Estimated by a model fitted to DFT

## 4H-carborundum, O<sub>C</sub>-Se<sub>C</sub> associate
surrogate DFT-HSE06 results
remark: shallow levels aren't counted
(+1/0) defect level above the top of the valence band: 2.67 eV

## zincite (zinc monoxide), Re<sub>Zn</sub>-V<sub>Zn</sub> associate
ML-predicted DFT-HSE06 results
E<sub>b</sub> (E<sub>F</sub> at the VBM, energy released on pairing): 0.93 eV